Values estimated by a neural network for materials that may not exist (not calculations)

ML-r2SCAN+rVV10 gives GeO (germanium monoxide) (Pca21) an estimated band-gap deformation potential dE_g/d ln V of 3.71 eV.
ML-DFT (r2SCAN) gives AgAs2NaO4 (Fdd2) an estimated band-gap deformation potential dE_g/d ln V of 1.30 eV.
ML-r2SCAN+rVV10 gives Li2S3 (lithium trisulfide) (Cmc21) an estimated band-gap deformation potential dE_g/d ln V of 0.79 eV.
ML-DFT (r2SCAN) predicts that CaCuS2ScTe (Cmcm) has an estimated band-gap deformation potential dE_g/d ln V of -0.61 eV.
ML-DFT (r2SCAN) predicts that CaSiN2 (calcium silicon nitride) (Cmce) has an estimated band-gap deformation potential dE_g/d ln V of -1.32 eV.
ML-DFT (r2SCAN) predicts that Fe4O16S3Se (P3) has an estimated band-gap deformation potential dE_g/d ln V of 0.14 eV.
ML-DFT (r2SCAN) predicts that BaP3 (C2/m) has an estimated band-gap deformation potential dE_g/d ln V of 2.09 eV.
ML-r2SCAN+rVV10 predicts that Au3Bi4Y3 (I-43d) has an estimated band-gap deformation potential dE_g/d ln V of -1.00 eV.
ML-DFT (r2SCAN) gives Cu3O8V2 (P-1) an estimated band-gap deformation potential dE_g/d ln V of 0.79 eV.
ML-DFT (r2SCAN) gives CaOTeZn (P63mc) an estimated band-gap deformation potential dE_g/d ln V of -3.88 eV.
ML-r2SCAN+rVV10 gives C16H18NaO10 (P-1) an estimated band-gap deformation potential dE_g/d ln V of 1.04 eV.
ML-r2SCAN+rVV10 gives Br12La3S7Tl2 (P4/mnc) an estimated band-gap deformation potential dE_g/d ln V of 0.76 eV.